Estimated by a model fitted to DFT

With ML-estimated r²SCAN+rVV10, we obtain for Sc2C (01-11) on a SrMg2As2 (10-11) substrate (remark: this method failed a lab check: work of separation) a W_sep of 1.04 J m⁻².
Calculations on P63/mmc Ti3SiC2(0001) on Fm-3m MgO(100) with ML-estimated r²SCAN+rVV10 (remark: this method failed a lab check: work of separation) yield a W_sep of 0.89 J m⁻².
Calculations on PdTe2 (0001) on a Lu (0001) substrate with ML-estimated r²SCAN+rVV10 yield a W_sep of 2.58 J m⁻².
Calculations on Hf (10-10) on a CrO2 (110) substrate with ML-estimated r²SCAN+rVV10 yield a W_sep of 4.97 J m⁻².